Approximate values from a learned model (not simulated directly)

At the ML-DFT (r2SCAN) level, P–Ta–O–N glass (18.1 at.% P, 14.2 at.% Ta, 41.3 at.% O and 26.4 at.% N) (remark: a learned potential made the glass) shows a static relative permittivity ε_r of 12. According to ML-DFT (r2SCAN), Zr–Lu–O glass (29.6 at.% Zr, 4.4 at.% Lu and 65.9 at.% O) (remark: a learned potential made the glass) has a static relative permittivity ε_r of 23. According to ML-DFT (r2SCAN), amorphous Ge59Al32Y9 oxide (remark: a learned potential made the glass) has a static relative permittivity ε_r of 9. At the ML-DFT (r2SCAN) level, Ti–Te–Ta–Nb–O glass (12.5 at.% Ti, 11.9 at.% Te, 5.4 at.% Ta, 2.2 at.% Nb and 67.9 at.% O) (remark: a learned potential made the glass) shows a static relative permittivity ε_r of 24. At the ML-DFT (r2SCAN) level, Si–B–Zr–Y–O–N glass (28.4 at.% Si, 3 at.% B, 3 at.% Zr, 2.6 at.% Y, 47.3 at.% O and 15.8 at.% N) (remark: a learned potential made the glass) shows a static relative permittivity ε_r of 6.6. At the ML-DFT (r2SCAN) level, Ga2S3 glass (remark: a learned potential made the glass) shows a static relative permittivity ε_r of 10. According to ML-DFT (r2SCAN), Al–Si–Sc–O–N glass (20.3 at.% Al, 11.1 at.% Si, 8.4 at.% Sc, 50 at.% O and 10.2 at.% N) (remark: a learned potential made the glass) has a static relative permittivity ε_r of 10. According to ML-DFT (r2SCAN), amorphous Al38Hf29Ta21Si12 oxide (remark: a learned potential made the glass) has a static relative permittivity ε_r of 12. According to ML-DFT (r2SCAN), GeAsSe glass (atomic ratio Ge:As:Se = 23:15:62) (remark: a learned potential made the glass) has a static relative permittivity ε_r of 9. According to ML-DFT (r2SCAN), TaTeS glass (atomic ratio Ta:Te:S = 33:45:22) (remark: a learned potential made the glass) has a static relative permittivity ε_r of 19. According to ML-DFT (r2SCAN), Al–Zr–Na–O–N glass (22.6 at.% Al, 14.1 at.% Zr, 3.6 at.% Na, 50.6 at.% O and 8.9 at.% N) (remark: a learned potential made the glass) has a static relative permittivity ε_r of 14. At the ML-DFT (r2SCAN) level, AgSiSe glass (atomic ratio Ag:Si:Se = 43:11:46) (remark: a learned potential made the glass) shows a static relative permittivity ε_r of 16. At the ML-DFT (r2SCAN) level, amorphous Si69Zr18Al7Ca6 oxynitride with 28% N (remark: a learned potential made the glass) shows a static relative permittivity ε_r of 8. At the ML-DFT (r2SCAN) level, amorphous Ta19Sb15Te51As15 (remark: a learned potential made the glass) shows a static relative permittivity ε_r of 28. According to ML-DFT (r2SCAN), SiAs glass (atomic ratio Si:As = 46:54) (remark: a learned potential made the glass) has a static relative permittivity ε_r of 13. According to ML-DFT (r2SCAN), amorphous Hf75Al11Zr11Mg3 oxynitride with 28% N (remark: a learned potential made the glass) has a static relative permittivity ε_r of 22.